Estimated by a model fitted to DFT

| compound | theory | remark | result |
|---|---|---|---|
| R-3m YOF(0001) on P42/mnm CoF2(100) | ML-predicted r²SCAN+rVV10 | - | interface separation energy 0.7 J/m² |
| P63/mmc Mg(10-10) on R-3m Ba3Nb2O8(01-12) | ML-predicted r²SCAN+rVV10 | this method failed a lab check: work of separation | interface separation energy 0.7 J/m² |
| tetragonal HgCdTe₂(001) [zincblende (100)] deposited on rhombohedral NaInSe₂(101̄4) | ML-predicted r²SCAN+rVV10 | - | interface separation energy 0.3 J/m² |
| cubic LaRh₂(111) deposited on monoclinic molybdenum dioxide (100) | ML-predicted r²SCAN+rVV10 | - | interface separation energy 2.1 J/m² |
| Pm-3n Nb3Au(100) on I4/mcm Fe2B(001) | ML-predicted r²SCAN+rVV10 | - | interface separation energy 4.6 J/m² |
| rhombohedral nickel subsulfide (101̄1) deposited on cubic LaPt₂(110) | ML-predicted r²SCAN+rVV10 | - | interface separation energy 2.1 J/m² |
| rhenium(0001) deposited on Ti-terminated Mn5Si3-structured pentatitanium trisilicide (101̄1) | ML-predicted r²SCAN+rVV10 | this method has passed no lab check, and failed one on pairs that react | work of interfacial separation per unit area 4.4 J/m² |
| potassium(110) deposited on wolframite-structured indium tantalate (1̄11) | ML-predicted r²SCAN+rVV10 | this method failed a lab check: a work of adhesion's change between two substrates | work of interfacial separation per unit area 1 J/m² |